Estimated by a model fitted to DFT

Crystal	Space group	Case	Method	Result
3C-SiC	-	interstitial F atom in the first coordination shell of the Mo_C substitutional defect	estimated HSE06	charge-neutral pair binding energy 3.21 eV
polar orthorhombic HfO2	Pca21	Se on O's site next to W on Hf's site	surrogate HSE06	binding energy (positive if they attract) (Se_O(0) + W_Hf(-6) → Se_O–W_Hf(-6)) 1.13 eV